# Machine-learning estimates for materials that may not exist (not simulated directly)

Within ML-r2SCAN, a Ti3Pt5/Si(001) stack, with Se segregation is found to have an interface energy of 0.48 J/m².

Within ML-r2SCAN, Ta0.63Bi0.37O2.13 glass (remark: a learned potential made the glass) is found to have a static dielectric constant of 23.9.

Within ML-r²SCAN+rVV10, the (0001) surface of trigonal LiInNb2S4 (space group #156) is found to have a surface energy of 0.30 J/m2.

Within ML-r²SCAN+rVV10, Ta0.55Si0.4Zr0.05O2.275 glass (remark: a learned potential made the glass) is found to have a formation energy of -3.02 eV/atom.

trigonal LuHf3Hg2 (space group #164) was studied in ML-r2SCAN, where its bulk modulus equals 103 GPa.

Within ML-r²SCAN+rVV10, Ti0.62Hf0.24Nb0.14O2.07 glass (remark: a learned potential made the glass) is found to have a Young's modulus of 123 GPa.

Within ML-r²SCAN+U, triclinic BaCr2VO6 (space group #1) is found to have a predicted band gap of 1.15 eV.

Within ML-r2SCAN, the (100) surface of monoclinic ordered Hf0.5Ti0.5Au3 (space group #12) is found to have a work function of 4.69 eV.